Output of a DFT surrogate for known or invented materials (not simulated directly)

Calculations on amorphous Al39Ta33Si28 oxide with ML-r²SCAN (remark: a learned potential made the glass) yield an energy of formation (E_form) of -2.99 eV atom⁻¹.